ML estimates for materials that may not exist (not simulated directly).

We ran ML-r2SCAN with HSE06 band edges on the Au₂Bi/InAlP₂(001) metal-semiconductor junction (remark: this method failed a lab check) and found that its Schottky barrier height for electrons is 1.30 eV.
When the PdSn/SiGe(001) metal-semiconductor junction is calculated with ML-r2SCAN with HSE06 band edges (remark: this method failed a lab check), the Schottky barrier height for electrons is 0.77 eV.
We ran ML-r2SCAN with HSE06 band edges on IrGa on GaN(000-1) (remark: this method failed a lab check) and found that its Schottky barrier height for electrons is 1.21 eV.
When the TiRh₃/AlN(0001) metal-semiconductor junction is calculated with ML-r2SCAN with HSE06 band edges (remark: this method failed a lab check), the Schottky barrier height for electrons is 3.20 eV.
We ran ML-r2SCAN with HSE06 band edges on the ScNi₂Ga/AlGaSb₂(110) metal-semiconductor junction (remark: this method failed a lab check) and found that its Schottky barrier height for electrons is 0.22 eV.
When the LaSi/O-terminated diamond(110) metal-semiconductor junction is calculated with ML-r2SCAN with HSE06 band edges (remark: this method failed a lab check), the Schottky barrier height for electrons is 2.69 eV.
When the TiPt₃/N-terminated diamond(001) metal-semiconductor junction is calculated with ML-r2SCAN with HSE06 band edges (remark: this method failed a lab check), the Schottky barrier height for electrons is 3.48 eV.
We ran ML-r2SCAN with HSE06 band edges on the La₅Si₃/H-terminated diamond(110) metal-semiconductor junction (remark: this method failed a lab check) and found that its Schottky barrier height for electrons is 3.93 eV.
We ran ML-r2SCAN with HSE06 band edges on the TaRh₃/InAlP₂(001) metal-semiconductor junction (remark: this method failed a lab check) and found that its Schottky barrier height for electrons is 1.07 eV.
We ran ML-r2SCAN with HSE06 band edges on the YPb₃/GaN(10-10) metal-semiconductor junction (remark: this method failed a lab check) and found that its Schottky barrier height for electrons is 0.78 eV.
When the Nb₃Pt/AlGaAs₂(001) metal-semiconductor junction is calculated with ML-r2SCAN with HSE06 band edges (remark: this method failed a lab check), the Schottky barrier height for electrons is 0.85 eV.
We ran ML-r2SCAN with HSE06 band edges on the InP₃/AlGaN₂(0001) metal-semiconductor junction (remark: this method failed a lab check) and found that its Schottky barrier height for electrons is 1.28 eV.
We ran ML-r2SCAN with HSE06 band edges on the NbRh₃/CdS(10-10) metal-semiconductor junction (remark: this method failed a lab check) and found that its Schottky barrier height for electrons is 0.20 eV.
When the HfSn/ZnTe(001) metal-semiconductor junction is calculated with ML-r2SCAN with HSE06 band edges (remark: this method failed a lab check), the Schottky barrier height for electrons is 1.08 eV.
We ran ML-r2SCAN with HSE06 band edges on the Sm/3C-SiC(001) metal-semiconductor junction (remark: this method failed a lab check; 4f levels left out) and found that its Schottky barrier height for electrons is 0.47 eV.
We ran ML-r2SCAN with HSE06 band edges on CaAu5 on α-Ga2O3(0001) (remark: this method failed a lab check) and found that its Schottky barrier height for electrons is 0.80 eV.
We ran ML-r2SCAN with HSE06 band edges on the Fe₃Ge/Ge(110) metal-semiconductor junction (remark: this method failed a lab check) and found that its Schottky barrier height for electrons is 0.51 eV.
When Ti3Sb on Si(110) is calculated with ML-r2SCAN with HSE06 band edges (remark: this method failed a lab check), the Schottky barrier height for electrons is 0.30 eV.
We ran ML-r2SCAN with HSE06 band edges on the Zr₃In/GaN(0001) metal-semiconductor junction (remark: this method failed a lab check) and found that its Schottky barrier height for electrons is 0.91 eV.
We ran ML-r2SCAN with HSE06 band edges on the NiGa/GaN(000-1) metal-semiconductor junction (remark: this method failed a lab check) and found that its Schottky barrier height for electrons is 0.79 eV.
We ran ML-r2SCAN with HSE06 band edges on V2B3 on c-BN(110) (remark: this method failed a lab check) and found that its Schottky barrier height for electrons is 3.11 eV.
We ran ML-r2SCAN with HSE06 band edges on the TiNiGa/SiGe(110) metal-semiconductor junction (remark: this method failed a lab check) and found that its Schottky barrier height for electrons is 0.54 eV.
We ran ML-r2SCAN with HSE06 band edges on the TiIr/AlGaAs₂(110) metal-semiconductor junction (remark: this method failed a lab check) and found that its Schottky barrier height for electrons is 0.76 eV.
We ran ML-r2SCAN with HSE06 band edges on the ScAl₃/ZnO(000-1) metal-semiconductor junction (remark: this method failed a lab check) and found that its Schottky barrier height for electrons is -0.13 eV.
We ran ML-r2SCAN with HSE06 band edges on the IrSn₂/diamond(110) metal-semiconductor junction (remark: this method failed a lab check) and found that its Schottky barrier height for electrons is 4.22 eV.
When Fe3Si on Si(110), with segregated Ca is calculated with ML-r2SCAN with HSE06 band edges (remark: this method failed a lab check), the Schottky barrier height for electrons is 0.28 eV.
When the MgY/diamond(110) metal-semiconductor junction is calculated with ML-r2SCAN with HSE06 band edges (remark: this method failed a lab check), the Schottky barrier height for electrons is 4.32 eV.
We ran ML-r2SCAN with HSE06 band edges on the NbSn₂/Si(111) metal-semiconductor junction, with O segregated at the interface (remark: this method failed a lab check) and found that its Schottky barrier height for electrons is 0.51 eV.
We ran ML-r2SCAN with HSE06 band edges on the Ti₂AlN/BAs(110) metal-semiconductor junction (remark: this method failed a lab check) and found that its Schottky barrier height for electrons is 1.36 eV.
We ran ML-r2SCAN with HSE06 band edges on the TiPt₈/4H-SiC(0001) metal-semiconductor junction (remark: this method failed a lab check) and found that its Schottky barrier height for electrons is 1.96 eV.
When the PdSn₄/InGaP₂(001) metal-semiconductor junction is calculated with ML-r2SCAN with HSE06 band edges (remark: this method failed a lab check), the Schottky barrier height for electrons is 0.91 eV.
When MgGa2 on c-BN(110) is calculated with ML-r2SCAN with HSE06 band edges (remark: this method failed a lab check), the Schottky barrier height for electrons is 2.28 eV.